Predictions of a model fitted to DFT for possibly hypothetical materials (not first-principles results):

[ML-r2SCAN] wadeite-type Tl2TiSi3O9(10-10) surface: ionization energy = 6.39 eV
[ML-r2SCAN] CaBiZnO2(PO4) (space group Pnma, no. 62), (120) slab: ionization energy = 5.91 eV
[ML-r2SCAN] Rb2Y3BO4N2(0001) surface (space group P6_3/mmc, no. 194): ionization energy = 1.33 eV
[ML-r2SCAN] AcScO3 (space group Pnma), (110) surface: ionization energy = 5.13 eV
[ML-r2SCAN] YSb3O6 (space group P21/c), (001) surface: ionization energy = 5.55 eV
[ML-r2SCAN] NaMoO2(0001) surface (space group P6_3/mmc, no. 194): ionization energy = 1.74 eV
[ML-r²SCAN+rVV10] Bi2MgSnO6 (space group P21/c), (110) surface: ionization energy = 5.61 eV
[ML-r2SCAN] CdSc2O4(100) surface (space group Pnma, no. 62): ionization energy = 5.57 eV
[ML-r²SCAN+rVV10] Ba3WN4(113) surface (space group P-4m2, no. 115): ionization energy = 2.06 eV
[ML-PBEsol] MgTe (space group Pnnm), (120) surface: ionization energy = 5.88 eV
[ML-r²SCAN+rVV10] Al4SiAs2S (space group I-42m), (102) surface: ionization energy = 5.36 eV
[ML-r2SCAN] HfZr7O8Se8(02-21) surface (space group R3, no. 146): ionization energy = 5.97 eV
[ML-r2SCAN] RbLuS2(10-14) surface (space group R-3m, no. 166): ionization energy = 4.67 eV
[ML-r²SCAN+U] YAP (yttrium monoaluminate), (121) slab: ionization energy = 6.80 eV
[ML-r2SCAN] Mn2Al2O7(211) surface (space group Fd-3m, no. 227): ionization energy = 6.37 eV
[ML-r²SCAN+rVV10] AsSeS (space group C2/m), (11-2) surface: ionization energy = 5.19 eV
[ML-r2SCAN] BiCu8Mn7O16(120) surface (space group C2/m, no. 12): ionization energy = 4.36 eV
[ML-r²SCAN+U] CoMnO2(11-20) surface (space group P3m1, no. 156): ionization energy = 4.55 eV
[ML-r2SCAN] CdIn4S7(101) surface (space group C2, no. 5): ionization energy = 6.40 eV
[ML-r²SCAN+rVV10] Cs4Te4As2P7(110) surface (space group Pbcm, no. 57): ionization energy = 3.99 eV
[ML-r2SCAN] Zn7Fe4Cu2Si3S20(151) surface (space group Amm2, no. 38): ionization energy = 5.70 eV
[ML-r²SCAN+rVV10] CsRb2TlH4(01-18) surface (space group R-3m, no. 166): ionization energy = 3.55 eV
[ML-r2SCAN] NH4AgWS4(211) surface (space group I-4, no. 82): ionization energy = 5.79 eV
[ML-r²SCAN+rVV10] LiGa3Te5(201) surface (space group P2_13, no. 198): ionization energy = 5.38 eV
[ML-r²SCAN+rVV10] MgCd7Te16 (space group P-4), (121) surface: ionization energy = 5.18 eV
[ML-r2SCAN] Ba3Sb2O6(101) surface (space group P-1, no. 2): ionization energy = 4.19 eV
[ML-r2SCAN] ScBO3 (scandium orthoborate) (space group P6_3/m, no. 176), (10-11) slab: ionization energy = 6.93 eV
[ML-r2SCAN] Na7LiPt8As8S16(10-1) surface (space group P1, no. 1): ionization energy = 4.71 eV
[ML-r2SCAN] TiO(CrO4) (space group C2/c, no. 15), (010) slab: ionization energy = 8.20 eV
[ML-r2SCAN] LiNi2O4(110) surface (space group Imma, no. 74): ionization energy = 5.50 eV
[ML-r²SCAN+U] ZnNi3O4(110) surface (space group P4/mmm, no. 123): ionization energy = 4.93 eV
[ML-r2SCAN] AgMn3AlO8(1-10) surface (space group P-1, no. 2): ionization energy = 6.07 eV